Properties predicted by machine learning for known or invented materials:

AlSb–AlxGa1−xSb (x = 0.25) heterointerface on a (001) InAs substrate | ML-HSE06 + spin-orbit coupling (remark: this method failed a lab check) | valence-band offset (AlSb minus Al0.25Ga0.75Sb) -0.33 eV
cubic ZnGa2O4(100) on top of monoclinic TaON(111) | ML-r²SCAN+rVV10 with HSE06 band edges | valence-band offset (ZnGa2O4 minus TaON) -1.57 eV
Ga(SO4)F in C2/c | ML-r2SCAN | effective mass of electrons 0.54 m0
EuNiS3 in R-3 | ML-r2SCAN | formation energy per atom -1.13 eV atom⁻¹
TlCa2Cl5 in P2_1/c | ML-r²SCAN+rVV10 (remark: without LO-TO splitting) | maximum zone-center phonon frequency (no LO-TO splitting) 264 cm-1
Ir3Cd/amorphous ZrO2, interfacial oxygen 7 nm⁻² | ML-r2SCAN (remark: a learned potential made the glass) | work of adhesion Wad for rigid separation 2.57 J/m²
Fm-3m TiC(100) on C2/c MgGeO3(110) | ML-r²SCAN+rVV10 with HSE06 band edges (remark: this method failed a lab check) | barrier height ΦBn 0.82 eV
BaCaAu2 (102) in Amm2 | an ML model of the study of adsorption in HSE06+D4 (starting from r²SCAN's structures) | adsorption energy E_ads of CO calculated using HSE06 with the D4 dispersion correction -0.83 eV